ML estimates for possibly hypothetical materials (not first-principles results)

crystal, space group, method, static dielectric constant
Al2BeMgSrN4, P2/m, ML-DFT-HSE06, 14.5
Nb3GaO9, Pmma, ML-r2SCANh, 44.3
SrLi4ZnSb2S8, P4/mmm, ML-r2SCAN and PBEsol+U, 21.5
GdCdHCO4, P31c, ML-PBEsol+U, 12.1